ML-r²SCAN+rVV10 predicts that Pm-3m ScF3(110) on P4/mmm BaNb4O6(001) (remark: this method failed a lab check) has an interfacial work of separation of 1.0 J/m2.
ML-r²SCAN+rVV10 gives Cmcm TiSi2(010) on Fd-3m LiGa(111) (remark: this method failed a lab check) an interfacial work of separation of 1.8 J/m2.
ML-r²SCAN+rVV10 predicts that tetragonal LaOF(100) covered by fcc Pt(100), coincidence cell 3 (remark: this method failed a lab check) has an interfacial work of separation of 1.3 J/m2.
ML-r²SCAN+rVV10 gives trigonal Si3N4(10-10) covered by cubic PbTe(111) (remark: this method failed a lab check) an interfacial work of separation of 1.4 J/m2.
ML-r²SCAN+rVV10 predicts that mullite-type Bi2Al4O9(010) covered by cubic AuZn(110) (remark: this method failed a lab check) has an interfacial work of separation of 0.6 J/m2.
ML-r²SCAN+rVV10 predicts that P6/mmm LaGa2(0001) on P63/mmc V2AlC(0001) (remark: this method failed a lab check) has an interfacial work of separation of 3.9 J/m2.
ML-r²SCAN+rVV10 predicts that D03 Fe3Si(110) covered by α-Ti3SiC2(0001) (remark: this method failed a lab check) has an interfacial work of separation of 4.8 J/m2.
ML-r²SCAN+rVV10 predicts that rhombohedral CdCN2(01-12) covered by fcc Pt(110), coincidence cell 2 (remark: this method failed a lab check) has an interfacial work of separation of 1.4 J/m2.
ML-r²SCAN+rVV10 gives orthorhombic SrH2(100) covered by tetragonal PbTiO3(100) (remark: this method failed a lab check) an interfacial work of separation of 1.5 J/m2.
ML-r²SCAN+rVV10 predicts that hexagonal BaAgP(10-12) covered by orthorhombic BaB2Se6(001) (remark: this method failed a lab check) has an interfacial work of separation of 0.7 J/m2.
ML-r²SCAN+rVV10 predicts that Rb2PdCl6(111) [Fm-3m] covered by cubic BAs(110) (remark: this method failed a lab check) has an interfacial work of separation of 0.5 J/m2.
ML-r²SCAN+rVV10 predicts that fcc Rh(111) covered by orthorhombic GdAlO3(100) (remark: this method failed a lab check) has an interfacial work of separation of 1.9 J/m2.
ML-r²SCAN+rVV10 predicts that tetragonal Ba3In2O6(001) covered by tetragonal Ba4As2O(101) (remark: this method failed a lab check) has an interfacial work of separation of 1.0 J/m2.
ML-r²SCAN+rVV10 gives rock-salt KF(100) covered by c-BN(110), coincidence cell 2 (remark: this method failed a lab check) an interfacial work of separation of 0.5 J/m2.
ML-r²SCAN+rVV10 predicts that Pm-3m LaPd3(111) on Pmn21 Cu3AsS4(110) (remark: this method failed a lab check) has an interfacial work of separation of 1.8 J/m2.
ML-r²SCAN+rVV10 gives Fm-3m HoAs(100) on F-43m InSb(111)A (remark: this method failed a lab check) an interfacial work of separation of 0.8 J/m2.
ML-r²SCAN+rVV10 gives fcc Cu(100) covered by cubic GaAs(111)A, coincidence cell 4 (remark: this method failed a lab check) an interfacial work of separation of 2.0 J/m2.
ML-r²SCAN+rVV10 predicts that cubic LaRh2(111) covered by cubic AuZn(111) (remark: this method failed a lab check) has an interfacial work of separation of 3.2 J/m2.
ML-r²SCAN+rVV10 predicts that hexagonal MoS2(0001) covered by C49 ZrSi2(021) (remark: this method failed a lab check) has an interfacial work of separation of 0.4 J/m2.
ML-r²SCAN+rVV10 predicts that cubic ZnSe(110) covered by L12 HfIr3(100) (remark: this method failed a lab check) has an interfacial work of separation of 2.5 J/m2.
ML-r²SCAN+rVV10 gives Im-3m V(110) on P3121 SiO2(10-11) (remark: this method failed a lab check) an interfacial work of separation of 2.7 J/m2.
ML-r²SCAN+rVV10 predicts that cubic AlAs(111)A covered by tetragonal Y2Ge2O7(100) (remark: this method failed a lab check) has an interfacial work of separation of 1.8 J/m2.
ML-r²SCAN+rVV10 predicts that trigonal CaSb2O6(10-12) covered by cubic Ar(110), coincidence cell 2 (remark: this method failed a lab check) has an interfacial work of separation of 0.1 J/m2.
ML-r²SCAN+rVV10 gives orthorhombic GeAsSe(001) covered by hexagonal TaB2(0001) (remark: this method failed a lab check) an interfacial work of separation of 2.5 J/m2.